Properties predicted by machine learning (not simulated directly)

ML-r2SCAN+rVV10 with HSE06 band edges run on Y (0001)/Al₂SiO₅ (001) interface finished: electron barrier = 2.27 eV
ML-DFT (r2SCAN) run on amorphous ZrO₂ covered by HfY (remark: a learned potential made the glass) finished: unrelaxed work of separation = 4.41 J/m²